Machine-learning estimates, not calculations

When the tetragonal LaOF(100)/monoclinic Ga2O3(100) interface is calculated with estimated r2SCAN+rVV10, the work of separation is 1.08 J/m².

When the α-MoB(001)/cubic CuI(100) interface is calculated with estimated r2SCAN+rVV10 (remark: this method failed a lab check: work of separation), the work of separation is 1.04 J/m².

We ran estimated r2SCAN+rVV10 on the rhombohedral Ni3Se2(01-12)/orthorhombic KAuO2(011) interface (remark: this method failed a lab check: work of separation) and found that its work of separation is 0.34 J/m².

When the In(101)/Sn-ended Ti2SnC(0001) interface is calculated with estimated r2SCAN+rVV10 (remark: this method has passed no lab check, and failed one on pairs that react), the work of separation is 1.36 J/m².

We ran estimated r2SCAN+rVV10 on the cubic Cu3Au(111)/tetragonal Sn(110) interface and found that its work of separation is 1.98 J/m².

We ran estimated r2SCAN+rVV10 on the cubic ZnS(110)/α-SrTa2O6(100) interface and found that its work of separation is 0.99 J/m².

When the fcc Pt(110)/hexagonal MnSb(10-11) interface is calculated with estimated r2SCAN+rVV10, the work of separation is 3.69 J/m².

We ran estimated r2SCAN+rVV10 on the cubic ZrRu(100)/hexagonal Y5Ge3(10-10) interface and found that its work of separation is 3.71 J/m².

We ran estimated r2SCAN+rVV10 on Pbcn Mo2C(101) on Fm-3m Rb2Te(111) (remark: this method failed a lab check: work of separation) and found that its work of separation is 0.75 J/m².

When the rhombohedral Cs2O(10-14)/PbFCl-type BaHBr(001) interface is calculated with estimated r2SCAN+rVV10, the work of separation is 0.24 J/m².

We ran estimated r2SCAN+rVV10 on the cubic Nb3Sn(100)/rhombohedral Y2C(10-14) interface and found that its work of separation is 2.62 J/m².

We ran estimated r2SCAN+rVV10 on the cubic Fe(110)/orthorhombic SrCaSi(100) interface (remark: this method failed a lab check: work of separation) and found that its work of separation is 1.22 J/m².

When the rhombohedral NaBiO3(0001)/rhombohedral La4Ti3O12(01-12) interface is calculated with estimated r2SCAN+rVV10, the work of separation is 1.41 J/m².

We ran estimated r2SCAN+rVV10 on the tetragonal Mo3B2(110)/orthorhombic V3B4(001) interface and found that its work of separation is 6.04 J/m².

We ran estimated r2SCAN+rVV10 on the rhombohedral Ba3As2O8(01-12)/orthorhombic LaCrO3(001) interface and found that its work of separation is 1.18 J/m².

When the cubic YMg(100)/hexagonal Ru(10-11) interface is calculated with estimated r2SCAN+rVV10, the work of separation is 3.61 J/m².

We ran estimated r2SCAN+rVV10 on the Td-WTe2(001)/fcc Ni(100) interface and found that its work of separation is 1.6 J/m².

We ran estimated r2SCAN+rVV10 on the cubic LaPb3(110)/orthorhombic Nb3B4(001) interface and found that its work of separation is 2.53 J/m².

When Pm-3n V3Si(110) on P213 RuSi(110) is calculated with estimated r2SCAN+rVV10 (remark: this method failed a lab check: work of separation), the work of separation is 5.47 J/m².

We ran estimated r2SCAN+rVV10 on the cubic HfN(100)/cubic AgBr(100) interface (remark: this method failed a lab check: work of separation) and found that its work of separation is 1.29 J/m².

When the orthorhombic SrRuO3(010)/rhombohedral NaTmS2(10-14) interface is calculated with estimated r2SCAN+rVV10 (remark: this method failed a lab check: work of separation), the work of separation is 2.05 J/m².

When the cubic TiRu(100)/hexagonal Nb3Te4(10-10) interface is calculated with estimated r2SCAN+rVV10, the work of separation is 2.36 J/m².

We ran estimated r2SCAN+rVV10 on Pm-3m Fe4N(111) on P63mc ZnO(10-10) (remark: this method failed a lab check: work of separation) and found that its work of separation is 2.11 J/m².

When the CsCl-type NdCd(100)/trigonal Ni2In3(0001) interface is calculated with estimated r2SCAN+rVV10, the work of separation is 2.49 J/m².

When I4/mmm WSi2(001) on Pm-3m CoGa(110) is calculated with estimated r2SCAN+rVV10, the work of separation is 3.25 J/m².

We ran estimated r2SCAN+rVV10 on the cubic TiN(100)/hexagonal Nb3Se4(10-10) interface and found that its work of separation is 1.34 J/m².

We ran estimated r2SCAN+rVV10 on the Au(001)/TaSi2(11−21) interface (remark: this method has passed no lab check, and failed one on pairs that react) and found that its work of separation is 2.76 J/m².

When R3c BiFeO3(11-20) on Pm-3m KZnF3(110) is calculated with estimated r2SCAN+rVV10, the work of separation is 1.73 J/m².

When the bcc V(110)/monoclinic BiO2(11-1) interface is calculated with estimated r2SCAN+rVV10 (remark: this method failed a lab check: work of separation), the work of separation is 5.71 J/m².

We ran estimated r2SCAN+rVV10 on the tetragonal AlGaAs2(001) [zincblende (100)]/Ruddlesden-Popper Ca3Ti2O7(100) interface and found that its work of separation is 1.24 J/m².

We ran estimated r2SCAN+rVV10 on the c-BN(110)/rock-salt KI(100) interface and found that its work of separation is 0.31 J/m².

We ran estimated r2SCAN+rVV10 on the hexagonal YCu5(11-21)/tetragonal SnO2(100) interface (remark: this method failed a lab check: work of separation) and found that its work of separation is 2.38 J/m².